Ni₄Ga₃Si [R3] / ML-DFT-r2SCAN / Poisson's coefficient ν: 0.30